Approximate values from a learned model

Bi<sub>6</sub>Nb<sub>2</sub>O<sub>16</sub>Ti (C2) by ML-HSE06 -> estimated smallest same-k valence-to-conduction gap with SOC 3.40 eV
KTl3TeS3F20 (P312) by ML-r2SCAN -> estimated smallest same-k valence-to-conduction gap with SOC 4.16 eV
LiLuTe<sub>2</sub> (P-3m1) by ML-HSE06 -> estimated smallest same-k valence-to-conduction gap with SOC 2.69 eV
AuClSe (Pnma) by ML-HSE06 -> estimated smallest same-k valence-to-conduction gap with SOC 1.77 eV
Cl<sub>14</sub>Hg<sub>3</sub>Pb<sub>4</sub>Rb<sub>4</sub>S<sub>2</sub> (I4/m) by ML-HSE06 -> estimated smallest same-k valence-to-conduction gap with SOC 3.04 eV
Cs<sub>2</sub>GeLi<sub>2</sub>O<sub>4</sub> (P2<sub>1</sub>/m) by ML-r2SCAN -> estimated smallest same-k valence-to-conduction gap with SOC 4.55 eV
SbOAt (P4/nmm) by ML-r2SCAN+rVV10 -> estimated smallest same-k valence-to-conduction gap with SOC 0.59 eV
Br<sub>4</sub>LiNa<sub>2</sub>Tl (P1) by ML-HSE06 -> estimated smallest same-k valence-to-conduction gap with SOC 4.23 eV
CsSe<sub>2</sub>Tl (I-42d) by ML-r2SCAN+rVV10 -> estimated smallest same-k valence-to-conduction gap with SOC 1.17 eV
CeCl3F (No. 12) by ML-r2SCAN+rVV10 -> estimated smallest same-k valence-to-conduction gap with SOC 0.96 eV
Br<sub>6</sub>Cs<sub>3</sub>HfI (P4/mbm) by ML-HSE06 -> estimated smallest same-k valence-to-conduction gap with SOC 3.81 eV
Ca<sub>2</sub>InO<sub>6</sub>V (P2<sub>1</sub>/c) by ML-r2SCAN -> estimated smallest same-k valence-to-conduction gap with SOC 2.29 eV